Machine-learning estimates, not calculations

| crystal | space group | system | functional | result |
|---|---|---|---|---|
| baddeleyite (ZrO2) | - | C occupying one O site immediately neighbouring interstitial Na | ML-estimated HSE06 | binding energy for all-neutral constituents 2.58 eV |
| bulk 2H-WS2 | - | vacancy of S next to interstitial F | estimated HSE06 | complex binding energy, v_S(0) + F_i(-1) → v_S–F_i(-1) 0.78 eV |
| 3C-SiC | - | single Pt atom replacing C directly beside substitutional F on the C site | estimated HSE06 | binding energy (positive if they attract) (F_C(+1) + Pt_C(+1) → F_C–Pt_C(+2)) 1.27 eV |
| monoclinic HfO2 | - | substitutional Se on the O sublattice paired with a N_i interstitial | ML-estimated HSE06 | binding energy for all-neutral constituents 0.36 eV |
| bulk hexagonal BN | - | Ti on the B site paired with an extra, interstitial Ni atom | ML-predicted HSE06 | binding energy (positive if they attract) (Ti_B(-1) + Ni_i(0) → Ti_B–Ni_i(-1)) 1.54 eV |
| wurtzite GaN | P63mc | single Ga vacancy with Y on the Ga sublattice as its nearest neighbour | surrogate HSE06 | equilibrium binding energy at mid-gap 0.53 eV |
| β-Ga2O3 | - | nearest-neighbor pair of a sodium interstitial and tantalum in place of one gallium atom | ML-estimated HSE06 | Fermi-level-dependent binding energy at the host's own trapped hole's level -0.68 eV |
| Hf0.5Zr0.5O2 in hafnia's polar orthorhombic form, with Hf and Zr in alternate (001) planes | - | complex of lithium in place of one hafnium atom and phosphorus on the hafnium site | ML-estimated HSE06 | binding energy for Li_Hf(-1) + P_Hf(+1) → Li_Hf–P_Hf(0) 1.11 eV |
| A-La2O3 | - | substitutional B on the La sublattice paired with substitutional Fe on the La sublattice | ML-HSE06 | charge-conserving binding energy for B_La(0) + Fe_La(0) → B_La–Fe_La(0) 0.4 eV |
| zinc-blende GaP | - | Ca_Ga-P_i pair | ML-predicted HSE06 | association energy for Ca_Ga(-1) + P_i(+2) → Ca_Ga–P_i(+1) 1.11 eV |
| alpha-Al2O3 | R-3c | Sn on Al's site next to a vacancy of Al | ML-HSE06 | binding energy (positive if they attract) (Sn_Al(+1) + v_Al(-1) → Sn_Al–v_Al(0)) 1.19 eV |
| C | Fd-3m | B_C-Y_C pair | ML-HSE06 | energy lowering upon pairing, B_C(-1) + Y_C(0) → B_C–Y_C(-1) 0.29 eV |
| silicon | - | Pt on Si's site next to Ti on Si's site | estimated HSE06 | binding energy with pair and constituents neutral 0.58 eV |
| ZB InP | - | As in place of one In atom paired with B in place of one In atom | surrogate HSE06 | neutral-state association energy 0.13 eV |
| InGaZnO4 | P2/m | complex of tin in place of one zinc atom and strontium substituting for gallium, an ordered alloy | ML-predicted HSE06 | binding energy (positive if they attract) (Fermi level at the conduction band's bottom) 0.68 eV |
| bixbyite In2O3 | Ia-3 | nearest-neighbour pair of Ga substituting for In and a single Li atom replacing In | ML-predicted HSE06 | binding energy (positive if they attract) (Ga_In(0) + Li_In(+1) → Ga_In–Li_In(+1)) 0.41 eV |
| wurtzite AlN | P63mc | B_Al-Fe_Al complex | estimated HSE06 | binding energy (positive if they attract) (B_Al(0) + Fe_Al(-1) → B_Al–Fe_Al(-1)) 0.24 eV |
| rutile (TiO2) | - | F on the O sublattice next to one Be atom in place of a host Ti atom | ML-HSE06 | binding energy for Be_Ti(+1) + F_O(+1) → Be_Ti–F_O(+2) 0.31 eV |
| rhombohedral perovskite LaAlO3 | - | W substituting for La immediately neighbouring the Ge-on-La substitution | estimated HSE06 | binding energy (Fermi level at the valence band's top) 0.34 eV |
| germanium | - | nearest-neighbour configuration of the F_Ge substitutional defect and an interstitial O atom | ML-HSE06 | binding energy (positive if they attract) (F_Ge(-1) + O_i(0) → F_Ge–O_i(-1)) 1.12 eV |
| sphalerite ZnTe | - | complex of a vacancy on the Zn site and a vacant Zn site | ML-HSE06 | stabilization energy of the pair in v_Zn(0) + v_Zn(0) → v_Zn–v_Zn(0) 0.98 eV |
| 2H-MoS2 | - | F on S's site next to In on Mo's site | ML-HSE06 | binding energy of the pair in charge state -1 1.68 eV |
| zinc-blende SiGe | F-43m | Bi at a site normally held by Ge with an extra Cu atom between lattice sites as its nearest neighbour, an ordered alloy | estimated HSE06 | binding energy with pair and constituents neutral 0.72 eV |
| zinc-blende GaSb | F-43m | C_Sb-Zn_Ga pair | ML-HSE06 | association energy for C_Sb(-1) + Zn_Ga(-1) → C_Sb–Zn_Ga(-2) -0.21 eV |
| ZrSiO4 | I41/amd | substitutional F on the O site with Ga substituting for Si as its nearest neighbour | ML-HSE06 | binding energy (positive if they attract) (F_O(+1) + Ga_Si(-1) → F_O–Ga_Si(0)) 0.94 eV |
| cubic Y2O3 | Ia-3 | N_O-Ta_Y complex | estimated HSE06 | charge-conserving binding energy for N_O(0) + Ta_Y(+2) → N_O–Ta_Y(+2) 0.45 eV |
| rutile SnO2 | - | Al on Sn's site next to Fe on Sn's site | surrogate HSE06 | binding energy for E_F pinned at the conduction band's bottom 0.06 eV |
| cubic GaAs | - | nearest-neighbour pair of the Cu_i defect and Te occupying one As site | surrogate HSE06 | binding energy for all-neutral constituents 0.54 eV |